Surrogate-model predictions for known or invented materials (not first-principles results).

With ML-DFT (r2SCAN), we obtain for GeNbO₃(PO₄) in P1 a formation energy of -2.4 eV/atom.
With ML-r²SCAN+rVV10 with HSE06 band edges, we obtain for C2/c LuNbO4(010) on Fd-3m Ge(100) an Ev(LuNbO₄) - Ev(Ge) of -4.5 eV.
With ML-hybrid DFT (HSE06), we obtain for a (1 3 0) slab of LiBiCl₄ in Cmmm (from the bulk band edges) an ionisation energy of 7.6 eV.
With an ML model of a dielectric-dependent hybrid + spin-orbit coupling, we obtain for BaTiO3/La0.5Bi0.5Lu0.5Y0.5O3 on Y0.5Bi0.5Sc0.75Lu0.25O3(001) (remark: this method failed a lab check) an Ec(La₀.₅Bi₀.₅Lu₀.₅Y₀.₅O₃) - Ec(BaTiO₃) of 1.6 eV.